Task: estimate the ML-r²SCAN+rVV10 with HSE06 band edges result for Yb(110) (Fm3̄m)/AlGaAs₂(100) (P4̄m2) [zincblende (110)] (remark: this method failed a lab check).
Answer: Schottky barrier to the conduction band 0.8 eV

Q: What does ML-r²SCAN+rVV10 with HSE06 band edges give for CuTe(001) (Pmmn)/AlN(0001)A (P6₃mc) (remark: this method failed a lab check)?
A: The Schottky barrier to the conduction band is 2.4 eV.

Q: What does ML-r²SCAN+rVV10 with HSE06 band edges give for SrGa₄(101) (I4/mmm)/InGaN₂(010) (Pmc2₁) [wurtzite (10-10)], lattice match 3 (remark: this method failed a lab check)?
A: The Schottky barrier to the conduction band is 0.1 eV.

Task: estimate the ML-r²SCAN+rVV10 with HSE06 band edges result for P63/mmc Nb2AlC(0001) on R-3 CaPdF6(01-12) (remark: this method failed a lab check).
Answer: Schottky barrier to the conduction band 1.1 eV

Task: estimate the ML-r²SCAN+rVV10 with HSE06 band edges result for IrGe(001) (Pnma)/AlAsO₄(011̄2) (P3₁21), lattice match 3 (remark: this method failed a lab check).
Answer: Schottky barrier to the conduction band 1.9 eV

Q: What does ML-r²SCAN+rVV10 with HSE06 band edges give for Fd-3m YIr2(111) on P63/mmc AgAlO2(10-10) (remark: this method failed a lab check)?
A: The Schottky barrier to the conduction band is 0.7 eV.

Q: What does ML-r²SCAN+rVV10 with HSE06 band edges give for ScNi₂(100) (Fd3̄m)/GaAs(100) (F4̄3m) (remark: this method failed a lab check)?
A: The Schottky barrier to the conduction band is 0.8 eV.

Q: What does ML-r²SCAN+rVV10 with HSE06 band edges give for TaN(100) (Fm3̄m)/MgBr₂(0001) (P3̄m1) (remark: this method failed a lab check)?
A: The Schottky barrier to the conduction band is 0.3 eV.